Re (0001)/SrMoO4 (112) interface | ML-r2SCAN+rVV10 with HSE06 band edges | Schottky barrier height for electrons 0.99 eV
AsNiZn [Cmcm] | ML-DFT-r2SCAN | free-carrier plasma frequency 4.89 eV